Output of a DFT surrogate for possibly hypothetical materials (not simulated directly)

Within ML-r²SCAN, SrMgTi2N4 (P4mm) is found to have a strongest infrared line of 460 cm-1.